Surrogate-model predictions

corundum alumina (R-3c), yttrium interstitial migration, +3 charge state | surrogate r2SCAN | migration barrier: 3.8 eV